tetragonal Sr2ZnMoO6, Hf substituting for Sr
functional: ML-r2SCAN with HSE06 band edges
remark: further charges may be stable
donor level (0/+1) above E_v: 3.26 eV

MgBe4Se2S3 (Imm2)
functional: ML-r2SCAN+rVV10
m_e*: 0.43 mₑ

single-layer MoSe2 on a TiSe2 electrode
functional: ML-r2SCAN+rVV10 with HSE06 band edges
remark: this method failed a lab check
electron injection barrier: 1.54 eV

tetragonal GeO2(110)/tetragonal BaTiO3(110) junction
functional: ML-r2SCAN+rVV10 with HSE06 band edges
VBO (GeO2 − BaTiO3): -0.15 eV